Estimates for ideal, clean interfaces

crystal & theory & work per unit area to separate the interface into two free surfaces [J m-2] \\
\hline
F-43m VFeSb(100) on P4mm BaTiO3(100) & surrogate r2SCAN+rVV10 & 1.67 \\